Estimates for ideal, clean interfaces

We ran ML-estimated r²SCAN+rVV10 on P213 CoSi(110) on P42/mnm MnO2(110) (remark: this method failed a lab check: work of separation) and found that its ideal work of separation is 2.06 J m-2.
We ran ML-estimated r²SCAN+rVV10 on Fm-3m Rb2Se(111) on Fdd2 PdF4(100) and found that its ideal work of separation is 1.84 J m-2.
We ran ML-estimated r²SCAN+rVV10 on GaAs (110) grown on AlInAs2 (100) [zincblende (110)] and found that its ideal work of separation is 1.77 J m-2.
We ran ML-estimated r²SCAN+rVV10 on Ta2Si (101) grown on A15 W (100) and found that its ideal work of separation is 5.89 J m-2.